1. Pd$_{2}$LaGe$_{2}$ (I4/mmm): ML-r²SCAN Drude plasma frequency 5.15 eV
2. Fe2Pd7Pt2 (P-1): ML-r²SCAN Drude plasma frequency 4.11 eV
3. Y4Ag3Al (P4/mmm): ML-r²SCAN Drude plasma frequency 3.71 eV
4. CaTi6Pd4Pt8 (P4/nmm): ML-r²SCAN Drude plasma frequency 2.98 eV
5. Ba2Sc5In2Ge6 (R-3m): ML-r²SCAN Drude plasma frequency 1.98 eV
6. HfTa2Ru (P4/mmm): ML-r²SCAN Drude plasma frequency 4.84 eV
7. Ru$_{5}$V$_{4}$Y (P4/mmm): ML-r²SCAN Drude plasma frequency 3.44 eV
8. AuPd$_{2}$Ca$_{3}$ (P$\bar{3}$m1): ML-r²SCAN Drude plasma frequency 5.04 eV
9. Ag$_{4}$InAlSr$_{6}$Ba$_{6}$ (R3m): ML-r²SCAN Drude plasma frequency 1.44 eV
10. Rh$_{7}$SnCuIn$_{6}$Zn (Pmma): ML-r²SCAN Drude plasma frequency 4.38 eV
11. Zr$_{3}$GeC$_{2}$ (P6$_{3}$/mmc): ML-r²SCAN Drude plasma frequency 4.60 eV
12. W5RhIr6 (Immm): ML-r²SCAN Drude plasma frequency 4.48 eV
13. NbNiCsTe$_{3}$ (P2$_{1}$/m): ML-r2SCAN+rVV10 Drude plasma frequency 0.95 eV
14. RuCo$_{12}$Fe$_{3}$ (P4/mmm): ML-r²SCAN Drude plasma frequency 5.47 eV
15. Sn$_{3}$In$_{3}$ZnSc$_{3}$Mg$_{5}$ (P$\bar{1}$): ML-r²SCAN Drude plasma frequency 3.93 eV
16. Y6Ru2In (Immm): ML-r²SCAN Drude plasma frequency 1.63 eV